Surrogate-model predictions

crystal, functional, remark, ideal work of separation [J/m2]
TiSi2 (010) (Cmcm) grown on hexagonal Nb3Te4 (10-10), ML-predicted r²SCAN+rVV10, -, 2
hexagonal ZrB2 (0001) grown on tetragonal Sr2ZnN2 (110), ML-predicted r²SCAN+rVV10, this method failed a lab check: work of separation, 3.31
orthorhombic CoB (210) grown on orthorhombic SrNbO3 (100), ML-predicted r²SCAN+rVV10, -, 2.68
cubic LiCl (100) grown on rock-salt HoN (100), ML-predicted r²SCAN+rVV10, -, 0.88